Surrogate-model predictions

Crystal  Space group  Case  Functional  Remark  Result
Si-I  -  Cl_Si-Fe_i associate  ML-estimated hybrid DFT (HSE06)  shallow levels aren't counted  charge-state transition level (+2/+1) referenced to the VBM 0.36 eV
theta-Al2O3  C2/m, monoclinic  C_Al-W_Al associate  ML-predicted hybrid DFT (HSE06)  shallow levels aren't counted  charge-state transition level (+4/+3) referenced to the VBM 1.37 eV
zinc-blende InP  F-43m, cubic  W_In-Cr_i associate  estimated hybrid DFT (HSE06)  shallow levels aren't counted  charge-state transition level (+3/+2) referenced to the VBM 0.32 eV
β-CSi  -  V_Si-Mn_i associate  estimated hybrid DFT (HSE06)  shallow levels aren't counted  charge-state transition level (+2/+1) referenced to the VBM 0.63 eV
monoclinic O2Zr  -  Y_Zr-O_i associate  ML-predicted hybrid DFT (HSE06)  shallow levels aren't counted  charge-state transition level (−1/−3) referenced to the VBM 2.65 eV
monoclinic HfO2  P21/c, monoclinic  As_Hf-Ca_Hf associate  ML-estimated hybrid DFT (HSE06)  shallow levels aren't counted  charge-state transition level (−1/−3) referenced to the VBM 3.74 eV